Estimated by a model fitted to DFT

ML-predicted HSE06 run on 4H-SiC, boron replacing a silicon atom paired with interstitial chlorine finished: complex binding energy for total charge 0 = 1.86 eV
ML-predicted HSE06 run on monoclinic HfO2, complex of Cu on the Hf sublattice and a single F interstitial at nearest-neighbour separation finished: binding energy (attraction positive) for Cu_Hf(-1) + F_i(-1) → Cu_Hf–F_i(-2) = 0.98 eV